# A fitted model's guesses for materials that may not exist (not simulated directly)

Ag (silver), dilute solid solution of sulfur | ML-DFT (r2SCAN) | enthalpy of solution from the pure element 0.4 eV
tetragonal Mg2TiSiN4 [I-4] | ML-DFT (r2SCAN) | E_form -1.4 eV/atom
NiAl [P21/m], Al and Ni on each other's sites, charge: 0 | ML-DFT (r2SCAN) | formation energy of a pair of neighbouring anti-site defects 2.0 eV
monolayer BiOCl on Cd(10-10) | ML-r2SCAN+rVV10 | energy per unit area to separate the interface into unrelaxed slabs 0.3 J/m2
SrCN2(11-20) with a BaAgSb(0001) overlayer | ML-r2SCAN+rVV10 (remark: this method failed a lab check) | separation work 0.7 J/m2
Zn2SnSi2P2Se [P-4m2] | ML-DFT (r2SCAN) | B_0 75 GPa
TiN(100)/MgAl2O4(111) contact, lattice match 2 | ML-r2SCAN+rVV10 with HSE06 band edges (remark: this method failed a lab check) | electron Schottky barrier 2.6 eV
Y6Hf8Ge4Pt9F3 [P-4m2] | ML-DFT (r2SCAN) | shear modulus 51 GPa